ML estimates for materials that may not exist

Formula & Functional & Remark & Result \\
\hline
Si$_{0.87}$Ta$_{0.13}$O$_{1.3}$N$_{0.51}$ glass & ML-r2SCAN & a learned potential made the glass & estimated band gap (tail states included) 2.50 eV \\
Ga$_{41}$Se$_{29}$Si$_{15}$S$_{15}$ glass & ML-r2SCAN+D3 & a learned potential made the glass & estimated bandgap without tail states 1.89 eV \\